These calculated values have been blurred a little, so none is exact

Within approximate HSE06, silicon on the aluminum site next to substitutional zirconium on the aluminum sublattice in wurtzite AlN [P63mc] (remark: the host may rearrange around Si_Al–Zr_Al(-1)) is found to have a thermodynamic 0/-1 level above the valence band of 4.65 eV. A single B atom replacing Ga adjacent to Ca at a site normally held by Ga in wurtzite GaN was studied in approximate HSE06, where its 0/-1 charge-state transition energy above the VBM equals 1.08 eV. The Ge_Si-F_i pair in silicon was studied in approximate HSE06, where its +1/-1 thermodynamic level (from VBM) equals 0.27 eV. Within approximate HSE06, a Ga_Mg substitution in rock-salt MgO is found to have a ε(+1/-1) above the valence band maximum of 5.87 eV.